Estimates for ideal, clean interfaces

Calculations on Fd3̄m HfW₂(111)/P4/nmm BiOBr(001) with ML-estimated r2SCAN+rVV10 (remark: this method failed a lab check: work of separation) yield an ideal work of separation of 0.9 J/m^2.

With ML-estimated r2SCAN+rVV10, we obtain for P6₃/m Ti₃Se₄(101̄0)/Pm3̄m TbZn(110) an ideal work of separation of 2 J/m^2.

Calculations on P63/mmc Zn(10-10) on Pm-3m Ca3SnO(110) with ML-estimated r2SCAN+rVV10 (remark: this method failed a lab check: work of separation) yield an ideal work of separation of 1.3 J/m^2.

Calculations on Nb(110) on ZnGa2O4(001) (spinel structure) with ML-estimated r2SCAN+rVV10 (remark: this method failed a lab check: a work of adhesion's change between two substrates) yield an ideal work of separation of 1.9 J/m^2.

With ML-estimated r2SCAN+rVV10, we obtain for Re(0001) bonded to LaOCl(001) (remark: this method failed a lab check: a work of adhesion's change between two substrates) an ideal work of separation of 0.6 J/m^2.

With ML-estimated r2SCAN+rVV10, we obtain for C2/m Sr₂Ru₃O₁₀(101̄)/Fm3̄m HfN(100) an ideal work of separation of 4.4 J/m^2.

Calculations on P4/nmm PrSF(001)/F4̄3m ZnTe(110) with ML-estimated r2SCAN+rVV10 yield an ideal work of separation of 0.3 J/m^2.

With ML-estimated r2SCAN+rVV10, we obtain for Pt₃Sn(111) bonded to WO₃(001) (remark: this method failed a lab check: a work of adhesion's change between two substrates) an ideal work of separation of 0.7 J/m^2.

Calculations on Pnma PtGe(001)/P4̄m2 Si₃Ge(112) [diamond structure (110)] with ML-estimated r2SCAN+rVV10 (remark: this method failed a lab check: work of separation) yield an ideal work of separation of 2.8 J/m^2.

Calculations on P6₃/mmc C(0001)/P6₃/mmc Cr₂AlC(101̄0) with ML-estimated r2SCAN+rVV10 yield an ideal work of separation of 0.3 J/m^2.

Calculations on P6/mmm YSi₂(101̄0)/P6̄m2 ZrTe(101̄1) with ML-estimated r2SCAN+rVV10 yield an ideal work of separation of 2 J/m^2.

Calculations on Pm3̄m HoTl(111)/I4/mmm WSi₂(110) with ML-estimated r2SCAN+rVV10 yield an ideal work of separation of 2.7 J/m^2.

Calculations on Fm3̄m LaSb(100)/P4/nmm BaZrN₂(001) with ML-estimated r2SCAN+rVV10 (remark: this method failed a lab check: work of separation) yield an ideal work of separation of 0.6 J/m^2.

Calculations on Pm3̄m TlBr(110)/F4̄3m GaN(110) with ML-estimated r2SCAN+rVV10 yield an ideal work of separation of 0.7 J/m^2.

Calculations on P6₃/mmc Nb₄AlC₃(0001)/Cmcm ZrTe₅(010) with ML-estimated r2SCAN+rVV10 yield an ideal work of separation of 2.1 J/m^2.

Calculations on Re(0001) bonded to CaSnO₃(001) with ML-estimated r2SCAN+rVV10 (remark: this method failed a lab check: a work of adhesion's change between two substrates) yield an ideal work of separation of 2.3 J/m^2.

With ML-estimated r2SCAN+rVV10, we obtain for Fm-3m K2S(111) on P63mc CdSe(0001)A an ideal work of separation of 0.4 J/m^2.

With ML-estimated r2SCAN+rVV10, we obtain for I4/mmm MoSi2(110) on Fm-3m HfO2(111) (remark: this method failed a lab check: work of separation) an ideal work of separation of 1.1 J/m^2.

Calculations on Pm-3m YbHg(110) on Pm-3m CoGa(110) with ML-estimated r2SCAN+rVV10 yield an ideal work of separation of 2.2 J/m^2.

With ML-estimated r2SCAN+rVV10, we obtain for Ibam Ti₆Ge₅(010)/Pnma CaTiO₃(100) (remark: this method failed a lab check: work of separation) an ideal work of separation of 1.9 J/m^2.

With ML-estimated r2SCAN+rVV10, we obtain for P6̄m2 MoP(101̄0)/Im3̄m Mo(100) an ideal work of separation of 5.2 J/m^2.

Calculations on Pbam Bi2Al4O9(010) on P-3m1 SrMg2Sb2(10-11) with ML-estimated r2SCAN+rVV10 yield an ideal work of separation of 0.6 J/m^2.

Calculations on Cmcm ScSi(010) on P-3m1 Nd2O3(01-11) with ML-estimated r2SCAN+rVV10 (remark: this method failed a lab check: work of separation) yield an ideal work of separation of 1.5 J/m^2.

Calculations on R3̄m Th₃N₄(0001)/P3̄m1 HfSe₂(0001) with ML-estimated r2SCAN+rVV10 yield an ideal work of separation of 0.6 J/m^2.

With ML-estimated r2SCAN+rVV10, we obtain for R3̄m Sb(0001)/Cmcm ZrSi₂(021) an ideal work of separation of 0.8 J/m^2.

Calculations on Pm3̄m TbMg(110)/Im3̄m Nb(110) with ML-estimated r2SCAN+rVV10 yield an ideal work of separation of 2.7 J/m^2.

Calculations on Fm3̄m TbN(100)/I4̄2d CdSnAs₂(110) with ML-estimated r2SCAN+rVV10 yield an ideal work of separation of 0.7 J/m^2.

With ML-estimated r2SCAN+rVV10, we obtain for P6₃mc CdS(112̄0)/Fm3̄m RbBr(100) an ideal work of separation of 0.4 J/m^2.

Calculations on Immm Nb3B4(001) on Pmc21 ScAlN2(110) [wurtzite (10-10)] with ML-estimated r2SCAN+rVV10 (remark: this method failed a lab check: work of separation) yield an ideal work of separation of 2.6 J/m^2.

Calculations on Fm-3m SrF2(110) on Pnma Sb2Se3(100) with ML-estimated r2SCAN+rVV10 yield an ideal work of separation of 0.2 J/m^2.

Calculations on R3̄m AgScO₂(0001)/P4₂/nmc ZrO₂(101) with ML-estimated r2SCAN+rVV10 yield an ideal work of separation of 0.9 J/m^2.

With ML-estimated r2SCAN+rVV10, we obtain for P6₃/mmc Ti(101̄0)/P3̄m1 SrMg₂Sb₂(101̄1) (remark: this method failed a lab check: work of separation) an ideal work of separation of 1.6 J/m^2.